| Formula | Symmetry | Theory | Interband contribution to ε2 at 2 eV |
|---|---|---|---|
| orthorhombic Ag5 Au1 Zn6 | Cmmm, no. 65 | ML-r2SCAN | 4.10 |
| orthorhombic Ag1 Ga2 Pd5 | Immm, no. 71 | ML-r2SCAN | 19.5 |
| orthorhombic Ga1 Ir1 Ni2 | Cmcm, no. 63 | ML-r2SCAN | 24.1 |
| rhombohedral Ba1 Sr2 V9 | R-3m, no. 166 | ML-r2SCAN | 20.9 |
| orthorhombic Rh5 Ti6 V1 | Immm, no. 71 | ML-r2SCAN | 25.9 |
| Sr3Rh4Ge | P4/mmm | ML-r2SCAN | 12.7 |
| orthorhombic Au3 Ba4 Ge1 | Pmm2, no. 25 | ML-r2SCAN | 9.3 |
| tetragonal Al5 Au6 Ir3 Ni1 Rh9 | P4mm, no. 99 | ML-r2SCAN | 22.6 |
| MgNi11P2Pt7 | P6/mmm | ML-r2SCAN | 21.1 |
| orthorhombic Ru1 Si2 Tm1 | Pnma, no. 62 | ML-r2SCAN | 17.0 |
| Sr15MgZn8Ag18 | C2 | ML-r2SCAN | 10.0 |
| monoclinic Mg1 Ni3 | C2/m, no. 12 | ML-r2SCAN | 17.3 |
| IrRhPd2 | P4mm | ML-r2SCAN | 25.6 |
| Ga3SnMo8 | P2 | ML-r2SCAN | 30.3 |
| tetragonal Ba2 La1 Te2 | P4/mbm, no. 127 | ML-r2SCAN+rVV10 | 3.88 |
| tetragonal Mg1 Pt4 Rh4 | I4/mmm, no. 139 | ML-r2SCAN | 25.3 |